a-Si₀.₆₉La₀.₁₅Al₀.₁₃B₀.₀₃O₁.₈₅ | ML-DFT (r2SCAN) (remark: a learned potential made the glass) | static dielectric constant 6.74